Approximate values: calculated results with some random noise added.

The approximate r2SCAN meta-GGA lowest total energy found for defects 3.85 Å apart minus that of the nearest pair in the +1 charge state for a Ge_Si-Sb_Si pair in elemental silicon is about 0.07 eV.
If you need the lowest total energy found for defects 5.45 Å apart minus that of the nearest pair in the +2 charge state for Ge on Si's site next to S on Si's site in diamond cubic Si (Fd-3m), approximate r2SCAN meta-GGA gives 0.16 eV.
For a system consisting of a C_O-F_O pair in monoclinic zirconium oxide (#14), the approximate r2SCAN meta-GGA lowest total energy found for defects 4.3 Å apart minus that of the nearest pair in the -1 charge state is 0.1 eV.
Result for an Al_Si-F_O pair in zircon-type hafnium(IV) silicate, approximate r2SCAN meta-GGA level, lowest total energy found for defects 3.99 Å apart minus that of the nearest pair in the 0 charge state: about 0.79 eV.
According to approximate r2SCAN meta-GGA, the lowest total energy found for defects 3.64 Å apart minus that of the nearest pair in the -2 charge state for a N_O-Na_Mg pair in magnesium monoxide equals -0.73 eV.
Approximate r2SCAN meta-GGA lowest total energy found for defects 4.02 Å apart minus that of the nearest pair in the -2 charge state for a C_O-Ti_Hf pair in m-hafnium dioxide: 0.62 eV.
The approximate r2SCAN meta-GGA result for the lowest total energy found for defects 4.33 Å apart minus that of the nearest pair in the 0 charge state of N on O's site next to Si on Al's site in alpha-Al2O3 (R-3c) is about 0.64 eV.
Note on a Ga_Al-Zn_Al pair in corundum (aluminium oxide): lowest total energy found for defects 3.85 Å apart minus that of the nearest pair in the -1 charge state with approximate r2SCAN meta-GGA is about 0.2 eV.
Within approximate r2SCAN meta-GGA, the lowest total energy found for defects 4.08 Å apart minus that of the nearest pair in the -3 charge state for a F_O-Vac_Ti pair in rutile titanium(IV) oxide (#136) (remark: sensitive to the host's soft mode; F_O–v_Ti can rearrange into a lower defect) comes to about 0.41 eV.
The lowest total energy found for defects 3.54 Å apart minus that of the nearest pair in the -2 charge state obtained with approximate r2SCAN meta-GGA for N on O's site next to N on O's site in HfZrO4 (Pc, an ordered alloy) is 0.01 eV.
In this work, the lowest total energy found for defects 3.92 Å apart minus that of the nearest pair in the +1 charge state for F on O's site next to S on O's site in β-Ga2O3 (C2/m) at the approximate r2SCAN meta-GGA level is about 0.12 eV.
Using approximate r2SCAN meta-GGA, we find that the lowest total energy found for defects 3.73 Å apart minus that of the nearest pair in the -1 charge state for As on N's site next to Mg on Ga's site in wurtzite GaN (P63mc) (remark: As_N–Mg_Ga can rearrange into a lower defect) is -0.5 eV.
The approximate r2SCAN meta-GGA prediction for the lowest total energy found for defects 3.73 Å apart minus that of the nearest pair in the 0 charge state of an As_N-B_Ga pair in gallium mononitride is about 1.09 eV.
For a F_N-Si_Ga pair in gallium mononitride, the approximate r2SCAN meta-GGA lowest total energy found for defects 4.54 Å apart minus that of the nearest pair in the +3 charge state is -0.77 eV.
What does approximate r2SCAN meta-GGA give for the lowest total energy found for defects 5.45 Å apart minus that of the nearest pair in the +1 charge state of an As_Si-Ge_Si pair in elemental silicon? about -0.17 eV.
The approximate r2SCAN meta-GGA prediction for the lowest total energy found for defects 4.16 Å apart minus that of the nearest pair in the 0 charge state of Cl on O's site next to Mg on Al's site in α-Al2O3 (R-3c) is about 0.7 eV.
